Estimates from a network trained on simulations for known or invented materials (not simulated directly).

When V$_{3}$GeB [Cmcm] is calculated with ML-r²SCAN, the R(550 nm) is 51 %.

We ran ML-r²SCAN on Pr$_{8}$PtLi$_{2}$ [C2/m] and found that its R(550 nm) is 63 %.

When Ti$_{5}$VMn$_{4}$ [P4/mmm] is calculated with ML-r²SCAN, the R(550 nm) is 45 %.

When Si$_{4}$BiTe$_{5}$ [C2/m] is calculated with ML-r2SCAN+rVV10, the R(550 nm) is 66 %.

When Ti$_{3}$AsS [Cmcm] is calculated with ML-r²SCAN, the R(550 nm) is 53 %.

When NbW$_{2}$CoB$_{3}$ [Cmcm] is calculated with ML-r²SCAN, the R(550 nm) is 54 %.

We ran ML-r²SCAN on Mg$_{3}$MnSn$_{2}$Ir$_{2}$Au$_{6}$ [I4/mmm] and found that its R(550 nm) is 61 %.

When Zr5As3Se [P63/mcm] is calculated with ML-r²SCAN, the R(550 nm) is 55 %.

We ran ML-r²SCAN on TiAlSi [I4$_{1}$/amd] and found that its R(550 nm) is 50 %.

When InGe$_{2}$ [Cmce] is calculated with ML-r²SCAN, the R(550 nm) is 62 %.

When LaSc12Cu4RuPt2 [P-42m] is calculated with ML-r²SCAN, the R(550 nm) is 52 %.

We ran ML-r²SCAN on Lu$_{2}$Ta$_{5}$Co$_{3}$Si$_{11}$Ni$_{5}$ [Amm2] and found that its R(550 nm) is 49 %.

We ran ML-r²SCAN on Sr$_{2}$TaIr$_{7}$P$_{3}$ [P3] and found that its R(550 nm) is 49 %.

When PrPtSi$_{2}$ [Cmcm] is calculated with ML-r²SCAN, the R(550 nm) is 48 %.

We ran ML-r²SCAN on Sc3In2P4 [C2/m] and found that its R(550 nm) is 44 %.

When GdCuAs [R3m] is calculated with ML-r²SCAN, the R(550 nm) is 45 %.